* YSe2F (Pm): ML-r2SCAN+rVV10 shifted to the HSE06 gap predicted energy difference ΔE (absorption onset minus band gap) 0.810 eV
* AgGaTeSe (Cc), As on Te's site: ML-HSE06 (remark: further charges may be stable) transition level ε(1-/0) measured down from the CBM 1.08 eV
* SrZrGe2 (Pmn21): ML-GGA-PBEsol magnetization M 0.000 μB/atom
* NdRh2As2 (neodymium rhodium arsenide) (P4/nmm, #129): ML-r²SCAN best-axis ρλ 14.0 ×10⁻¹⁶ Ω m²